1. Ba3Cd8Ge4 (I4/mmm): ML-r2SCAN meta-GGA ε′(633 nm) 5.7
2. Tm3Zr2Ni3Sn9Ru8 (Pmmn, #59): ML-r2SCAN meta-GGA ε′(633 nm) 3.6
3. Ca6Co7Sn8Pd (I41/amd, #141): ML-r2SCAN meta-GGA ε′(633 nm) 0.7
4. NdS2 (P4/nmm): ML-r2SCAN meta-GGA ε′(633 nm) 0.7
5. Sr3Mn2Ga2 (C2/m, #12): ML-r2SCAN meta-GGA ε′(633 nm) -2.9
6. Sr4Zn3In3Ni13Pt12 (P-6m2): ML-r2SCAN meta-GGA ε′(633 nm) -5.5
7. LaIr3Sn2 (P6/mmm, #191): ML-r2SCAN meta-GGA ε′(633 nm) -3.4
8. CuMg3SbF5 (I-42m, #121): ML-r²SCAN+rVV10 ε′(633 nm) 2.2
9. SrSc2Pd3 (P4/mmm, #123): ML-r2SCAN meta-GGA ε′(633 nm) -6.3
10. Sr4ZnPt (P4/mmm, #123): ML-r²SCAN+rVV10 ε′(633 nm) -9.7
11. ScNi5Ga4 (P4/mmm): ML-r2SCAN meta-GGA ε′(633 nm) -1.2
12. La29Sn7Bi2As14Se7 (P2/m, #10): ML-r²SCAN+rVV10 ε′(633 nm) 7.7
13. Ca3Ag2Sn (P-3m1, #164): ML-r2SCAN meta-GGA ε′(633 nm) -6.0
14. LaSc4Ga4CoRh4 (Immm): ML-r2SCAN meta-GGA ε′(633 nm) 0.8
15. Lu2MgInCo2Au14 (Amm2, #38): ML-r2SCAN meta-GGA ε′(633 nm) -10.4
16. La3Pd3Bi4 (I-43d): ML-r²SCAN+rVV10 ε′(633 nm) 9.8
17. NiCuAuZn (Pmmm, #47): ML-r2SCAN meta-GGA ε′(633 nm) -7.1
18. Co2Pd5Pt4 (P2/m): ML-r2SCAN meta-GGA ε′(633 nm) -17.3
19. Ca2ZrCu2Zn2Si4 (Immm, #71): ML-r2SCAN meta-GGA ε′(633 nm) 7.5
20. Ca2Sr5 (C2/m, #12): ML-r2SCAN meta-GGA ε′(633 nm) -8.5
21. La2Fe4Ni6Ge2Pd (P3, #143): ML-r2SCAN meta-GGA ε′(633 nm) -3.5
22. Co3NiBe4 (Im-3m, #229): ML-r2SCAN meta-GGA ε′(633 nm) -3.9
23. La2Co2SbP (P-6m2, #187): ML-r2SCAN meta-GGA ε′(633 nm) 1.7
24. Pa3Al2Fe3W4 (P4/mmm, #123): ML-r2SCAN meta-GGA ε′(633 nm) 1.6
25. Pd3In2Te2 (Amm2, #38): ML-r2SCAN meta-GGA ε′(633 nm) 1.6
26. SeCu4Ca2 (I4/mmm, #139): ML-r2SCAN meta-GGA ε′(633 nm) -2.3
27. Fe2SiNi2GeC2 (P-6m2, #187): ML-r2SCAN meta-GGA ε′(633 nm) 5.8
28. BaSn2Ge2 (I4/mmm, #139): ML-r2SCAN meta-GGA ε′(633 nm) -3.3
29. Y3Ni2Zn (P4/mmm, #123): ML-r2SCAN meta-GGA ε′(633 nm) -0.9
30. Ir2Au3Mg3 (Pmmm, #47): ML-r2SCAN meta-GGA ε′(633 nm) -4.1
31. DyNiRh (Pnma, #62): ML-r2SCAN meta-GGA ε′(633 nm) -2.3
32. CeMgSn2 (I-42m, #121): ML-r2SCAN meta-GGA ε′(633 nm) 5.2